| Crystal | Space group | Case | Method | Remark | Result |
|---|---|---|---|---|---|
| Fe₃Ge deposited on 3C-SiC(100) | - | - | ML-r2SCAN with HSE06 band edges | this method failed a lab check | electron barrier 0.43 eV |
| Cu2PbTi2Ta2O12 | R3 | - | ML-r2SCAN+U | - | formation energy -2.55 eV/atom |
| TiAl(101) on Y₂SiO₅(1̄11) | - | - | ML-r2SCAN+rVV10 with HSE06 band edges | - | electron barrier 2.18 eV |
| Ba₆AgCu₂ intermetallic | Immm, no. 71 | Ag_Cu–Cu_Ag double antisite, charge: 0 | ML-r2SCAN | - | energy to exchange two nearby atoms -0.02 eV |
| HfCu3 | P2/m | - | ML-r2SCAN | - | plasma frequency 4.35 eV |
| Mg₈MnZn₄Hg₂Te₁₅ | I4̄, no. 82 | - | ML-r2SCAN+rVV10 | - | mean electron effective mass 0.275 m_e |
| Hf3Ru on amorphous SiO2 | - | - | ML-r2SCAN | a learned potential made the glass; this method failed a lab check | effective work function 3.71 eV |
| Pd on O-terminated diamond(110) | - | - | ML-r2SCAN | - | interface energy 2.51 J/m² |
| B2 ZrRh | - | - | ML-LDA | - | predicted band gap 0.00 eV |
| Hf8Zr4ScTiN16 | I4122 | - | ML-r2SCAN | - | bulk modulus 247 GPa |
| CaMgGeS4 | P-1 | - | ML-r2SCAN | - | static dielectric constant 11.1 |
| Cu₃Au(111) on α-silicon nitride-type Si₃N₄(0001) | - | - | ML-r2SCAN+rVV10 with HSE06 band edges | - | electron barrier 4.08 eV |
| Li₇AlH₂₂Pd₃ | Cm, no. 8 | - | ML-r2SCAN | - | hole mass 1.06 m_e |
| stack of two AgBiP₂S₆ monolayers | - | - | ML-r2SCAN+rVV10 | this method failed a lab check | work of separation 0.267 J/m² |
| non-crystalline Li–Al–O (33.7 at.% Li, 19.8 at.% Al and 46.5 at.% O) | - | - | ML-r2SCAN+rVV10 | a learned potential made the glass | Young's modulus 93 GPa |
| non-crystalline GaGeTe (atomic ratio Ga:Ge:Te = 2:15:83) | - | - | ML-r2SCAN+rVV10 | a learned potential made the glass | Young's modulus 19.5 GPa |
| interface of β-AlGa₀.₇₅In₀.₂₅O₃ with β-Ga₀.₅Al₁.₅O₃ (substrate: β-AlGaO₃(2̄01)) | - | - | an ML model of a dielectric-dependent hybrid + spin-orbit coupling | this method failed a lab check | hole barrier from the first layer into the second 0.43 eV |
| non-crystalline Zn–Ge–W–O (26.9 at.% Zn, 9.4 at.% Ge, 4.5 at.% W and 59.2 at.% O) | - | - | ML-r2SCAN+rVV10 | a learned potential made the glass | density 5.54 g/cm³ |
| ScTa₅ intermetallic | P2₁/m, no. 11 | - | ML-r2SCAN | - | predicted band gap 0.00 eV |
| Ca₂Ge₃O₈ | C2/m, no. 12 | (0 1 0)-oriented surface, from the bulk band edges | ML-HSE06 | - | ionization energy 7.59 eV |
| interface of β-AlGa₀.₇₅In₀.₂₅O₃ with β-AlGaO₃ (substrate: β-Ga₂O₃(2̄01)) | - | - | an ML model of a dielectric-dependent hybrid + spin-orbit coupling | this method failed a lab check | electron barrier from the first layer into the second 0.18 eV |
| amorphous Sb45Ge34Y21 oxide | - | - | ML-r2SCAN | a learned potential made the glass | static dielectric constant 13.0 |
| Rb₂CuHgCl₆ (rubidium copper mercury chloride) | I4/mmm, no. 139 | - | ML-HSE06 | - | predicted band gap 2.31 eV |
| Ti₁₂H₁₂Br₂MnN₄O₂ | C2/c, no. 15 | - | ML-HSE06 | - | predicted band gap 0.00 eV |
| non-crystalline SrTeSe (atomic ratio Sr:Te:Se = 23:29:48) | - | - | ML-r2SCAN with HSE06's shift | a learned potential made the glass; this method failed a lab check | predicted Tauc gap 1.24 eV |
| Sc3Pd2Zn9 | Immm | - | ML-r2SCAN | - | bulk modulus 102 GPa |
| VH₂(111) (Fm3̄m) contact on InGaAs₂(001) (P4̄m2) [zincblende (100)] | - | - | ML-r2SCAN+rVV10 with HSE06 band edges | this method failed a lab check | electron barrier 0.24 eV |
| In₂FeCu₂Ag₂Pt | F4̄3m, no. 216 | - | ML-r2SCAN | - | formation energy -0.01 eV/atom |
| Cs2TiTe3O12 | Pm | - | ML-DD-RSH-CAM with spin-orbit coupling | - | predicted band gap 4.64 eV |
| amorphous Te64Ta20Mg16 oxide | - | - | ML-r2SCAN+rVV10 | a learned potential made the glass | Young's modulus 58 GPa |
| Li₂MnVF₆ (lithium manganese vanadium fluoride) | R3, no. 146 | - | ML-r2SCAN+U and HSE06 | - | electronic permittivity 2.24 |
| ZnSn₇Ge₃₂Te₄₀ | P2₁2₁2₁, no. 19 | - | ML-HSE06 | - | predicted band gap 0.67 eV |